Approximate values from a learned model for possibly hypothetical materials

Q: What does ML-HSE06 give for a F vacancy defect (Vac_F) in Au2 Cd1 F8 in P2₁/c (remark: further charges may be stable)?
A: The transition level ε(+1/0) measured from the VBM is 1.47 eV.

Q: What does ML-r2SCAN with HSE06 band edges give for O on N's site in Li14MnN5 in Cmmm (remark: further charges may be stable)?
A: The transition level ε(+1/0) measured from the VBM is 1.09 eV.

Task: estimate the ML-DD-RSH-CAM result for K on Ba's site in Ba3ZnNb2O9 in P-3m1 (remark: further charges may be stable).
Answer: transition level ε(+1/0) measured from the VBM 1.14 eV

Task: estimate the ML-DD-RSH-CAM result for V on Pt's site in Rb2Pt3US6 in Fmmm (remark: further charges may be stable).
Answer: transition level ε(+1/0) measured from the VBM 0.87 eV

Task: estimate the ML-r2SCAN+rVV10 with HSE06 band edges result for an O vacancy defect (Vac_O) in C₇H₁₀La₃FNO₁₂P₃ in P1̄ (remark: further charges may be stable).
Answer: transition level ε(+1/0) measured from the VBM 2.75 eV

Task: estimate the ML-HSE06 result for Mn incorporated on the Al sublattice (Mn_Al) in Al2 Se3 in C2/m (remark: further charges may be stable).
Answer: transition level ε(+1/0) measured from the VBM 0.01 eV

Q: What does ML-HSE06 give for Sr on Ag's site in AgZn2InS4 in I-42m (remark: further charges may be stable)?
A: The transition level ε(+1/0) measured from the VBM is 2.18 eV.

Task: estimate the ML-r2SCAN with HSE06 band edges result for the Ta self-interstitial (Taᵢ) in Lu1 O4 Ta1 in P2/c (remark: further charges may be stable).
Answer: transition level ε(+1/0) measured from the VBM 4.42 eV

Q: What does ML-r2SCAN with HSE06 band edges give for an As vacancy defect (Vac_As) in As1 Co2 Hf2 Sb1 in Pbcn (remark: further charges may be stable)?
A: The transition level ε(+1/0) measured from the VBM is 0.70 eV.

Task: estimate the ML-HSE06 result for Nb incorporated on the Ti sublattice (Nb_Ti) in sphene (CaTiSiO₅) in C2/c (remark: further charges may be stable).
Answer: transition level ε(+1/0) measured from the VBM 3.90 eV

Q: What does ML-HSE06 give for Sb incorporated on the Sn sublattice (Sb_Sn) in O3 Sn1 Zn1 in R3̄ (remark: further charges may be stable)?
A: The transition level ε(+1/0) measured from the VBM is 3.37 eV.

Task: estimate the ML-r2SCAN with HSE06 band edges result for the Ca self-interstitial (Caᵢ) in Ca6 O12 Pd3 Sr1 in P1 (remark: further charges may be stable).
Answer: transition level ε(+1/0) measured from the VBM 1.91 eV

Task: estimate the ML-HSE06 result for Cu incorporated on the Ga sublattice (Cu_Ga) in ordered Ga₀.₇₅Al₀.₂₅As in P4̄3m (remark: further charges may be stable).
Answer: transition level ε(+1/0) measured from the VBM 0.01 eV

Task: estimate the ML-HSE06 result for vanadium incorporated on the Hf sublattice in Gd1 Hf1 K1 O4 in Cmcm (remark: further charges may be stable).
Answer: transition level ε(+1/0) measured from the VBM 2.07 eV

Q: What does ML-DD-RSH-CAM give for Mg incorporated on the Li sublattice (Mg_Li) in Li1 N3 Si2 in Cmc2₁ (remark: further charges may be stable)?
A: The transition level ε(+1/0) measured from the VBM is 6.44 eV.

Q: What does ML-r2SCAN+rVV10 with HSE06 band edges give for vanadium incorporated on the K sublattice in K2 Li2 Np1 S4 in C2/m (remark: further charges may be stable)?
A: The transition level ε(+1/0) measured from the VBM is 1.87 eV.

Q: What does ML-r2SCAN+rVV10 with HSE06 band edges give for a Ba-on-Sb antisite (Ba_Sb) in Ba2 Fe1 Sb1 Se5 in Pnma (remark: further charges may be stable)?
A: The transition level ε(+1/0) measured from the VBM is 0.41 eV.

Task: estimate the ML-r2SCAN with HSE06 band edges result for Sc at the Na position in Na6O8SeSi in I41/amd, #141 (remark: further charges may be stable).
Answer: transition level ε(+1/0) measured from the VBM 3.06 eV

Task: estimate the ML-DD-RSH-CAM result for a P vacancy defect (Vac_P) in Bi1 P1 Sr2 Zn1 in P2₁/m (remark: further charges may be stable).
Answer: transition level ε(+1/0) measured from the VBM 0.85 eV

Q: What does ML-DD-RSH-CAM give for a S vacancy defect (Vac_S) in Ca2 S5 Zn1 Zr1 in Cmc2₁ (remark: further charges may be stable)?
A: The transition level ε(+1/0) measured from the VBM is 2.44 eV.

Q: What does ML-r2SCAN with HSE06 band edges give for Be incorporated on the B sublattice (Be_B) in takedaite (Ca₃(BO₃)₂) (remark: further charges may be stable)?
A: The transition level ε(+1/0) measured from the VBM is 0.87 eV.

Task: estimate the ML-r2SCAN with HSE06 band edges result for O vacancy in BeCa4O5 in C2/m (remark: further charges may be stable).
Answer: transition level ε(+1/0) measured from the VBM 4.03 eV

Task: estimate the ML-DD-RSH-CAM result for Te incorporated on the As sublattice (Te_As) in As2 Ba1 Ge2 in P4₂mc (remark: further charges may be stable).
Answer: transition level ε(+1/0) measured from the VBM 0.68 eV

Q: What does ML-DD-RSH-CAM give for Li on Sr's site in SrBi2Nb2O9 in Cmc21 (remark: further charges may be stable)?
A: The transition level ε(+1/0) measured from the VBM is 1.14 eV.

Task: estimate the ML-HSE06 result for N incorporated on the O sublattice (N_O) in K2 O8 Pb1 S2 in R3̄m (remark: further charges may be stable).
Answer: transition level ε(+1/0) measured from the VBM 1.70 eV

Task: estimate the ML-r2SCAN with HSE06 band edges result for Br incorporated on the O sublattice (Br_O) in Ba1 C2 Mg1 O6 in R3̄c (remark: further charges may be stable).
Answer: transition level ε(+1/0) measured from the VBM 3.57 eV

Q: What does ML-HSE06 give for W incorporated on the Nb sublattice (W_Nb) in F8 Nb1 Rb3 in P6₃mc (remark: further charges may be stable)?
A: The transition level ε(+1/0) measured from the VBM is 3.54 eV.

Q: What does ML-r2SCAN+rVV10 with HSE06 band edges give for Al incorporated on the Ge sublattice (Al_Ge) in Ge1 O1 in Pca2₁ (remark: further charges may be stable)?
A: The transition level ε(+1/0) measured from the VBM is 0.89 eV.

Task: estimate the ML-DD-RSH-CAM result for W incorporated on the Nb sublattice (W_Nb) in Nb2 O9 Sr4 in P6₃/m (remark: further charges may be stable).
Answer: transition level ε(+1/0) measured from the VBM 5.03 eV

Task: estimate the ML-HSE06 result for the As self-interstitial (Asᵢ) in Al2 As1 Ca1 P3 Sr1 in R3m (remark: further charges may be stable).
Answer: transition level ε(+1/0) measured from the VBM 0.46 eV

Task: estimate the ML-HSE06 result for F on O's site in Bi2O3 in Pccn (remark: further charges may be stable).
Answer: transition level ε(+1/0) measured from the VBM 3.02 eV

Task: estimate the ML-HSE06 result for the H interstitial (Hᵢ) in B1 Cd1 N1 O1 in Pca2₁ (remark: further charges may be stable).
Answer: transition level ε(+1/0) measured from the VBM 2.54 eV